Properties predicted by machine learning for materials that may not exist (not first-principles results).

When bilayer MnLa2Te2S2 is calculated with ML-r²SCAN+rVV10 (remark: this method failed a lab check), the work of separation W_sep is 0.320 J/m².
We ran ML-r²SCAN+rVV10 on Sc2ZrInO (No. 123) and found that its estimated electronic band gap is 0.00 eV.
When the Al(Mg) defect in NaMg2InF8 (No. 65) (in the growth that favours it most) is calculated with ML-r²SCAN with HSE06 band edges (remark: further charges may be stable), the defect formation energy at mid-gap is -0.82 eV.
We ran ML-r²SCAN+rVV10 on AlPbCa8 (No. 2) and found that its shear modulus is 14.1 GPa.
We ran ML-r²SCAN+rVV10 on Fm-3m NaF(100) on Im-3m W(110), fit 2 (remark: this method failed a lab check) and found that its W_sep is 0.58 J/m².
When CaLu2Gd2MgSi2O12 (No. 142) is calculated with ML-DFT (r2SCAN), the estimated electronic band gap is 3.97 eV.
When SrAg2NiF6 (No. 14) is calculated with ML-hybrid DFT (HSE06), the ε_inf is 2.54.
When AlZn/a-HfO2 is calculated with ML-DFT (r2SCAN) (remark: a learned potential made the glass; this method failed a lab check), the effective work function (EWF) is 3.49 eV.
When a (0001)-oriented surface of GdScCCl2 (No. 156) (from the bulk band edges) is calculated with ML-r²SCAN+rVV10, the IP is 5.83 eV.
When Tc3Ir on amorphous SiO2 is calculated with ML-DFT (r2SCAN) (remark: a learned potential made the glass; this method failed a lab check), the effective work function (EWF) is 4.33 eV.
When CuPd(110) on PbWO4(101) (scheelite structure) is calculated with ML-r²SCAN+rVV10 with HSE06 band edges, the n-type SBH is 2.25 eV.
We ran ML-r²SCAN with HSE06 band edges on InAlAs2(001) contacted by Ti3Pt5 (remark: this method failed a lab check) and found that its n-type SBH is 0.57 eV.
When WPd8Os2 (No. 2) is calculated with ML-DFT (r2SCAN), the estimated electronic band gap is 0.00 eV.
When ScTiNb4C3N3 (R3m) is calculated with ML-DFT (r2SCAN) (remark: without LO-TO splitting), the highest phonon wavenumber at q = 0 (without LO–TO splitting) is 672 cm^-1.
When Y8Co4Sb3N9 (No. 3) is calculated with ML-DFT (r2SCAN), the shear modulus is 64 GPa.
When β-Ga2O3(001) contacted by MoAl5 is calculated with ML-r²SCAN with HSE06 band edges (remark: this method failed a lab check), the n-type SBH is -0.13 eV.
We ran ML-DFT (r2SCAN) on a (001)-oriented surface of HfScTi3N3 (No. 25) and found that its specific surface energy is 2.16 J/m².
We ran ML-DFT (r2SCAN) on Sr2ScGaS5 (No. 36) and found that its static relative permittivity is 13.4.
We ran ML-r²SCAN+rVV10 on CsAgTcCl6 (P-31c) and found that its effective hole mass is 15.9 m_e.
We ran ML-HSE06 + SOC on the Al0.4375Ga0.5625As/Al0.1875Ga0.8125As interface, pseudomorphic on InP(001) (remark: this method failed a lab check) and found that its valence band lineup (Al0.4375Ga0.5625As measured from Al0.1875Ga0.8125As) is -0.14 eV.
We ran ML-r²SCAN+rVV10 on GeSi5 (No. 164) and found that its effective hole mass is 0.33 m_e.
We ran ML-DFT (r2SCAN) on PbCu2SiS4 (No. 154) and found that its CBM effective mass is 0.73 m_e.
We ran ML-HSE06 + SOC on the Zn0.5Cd0.5Se/CdSe interface, pseudomorphic on In0.81Al0.19As(001) (remark: this method failed a lab check) and found that its conduction band lineup (CdSe measured from Zn0.5Cd0.5Se) is -0.30 eV.
We ran ML-DFT (r2SCAN) on CrNi4Bi2Pd20Pt5 (No. 8) and found that its estimated electronic band gap is 0.00 eV.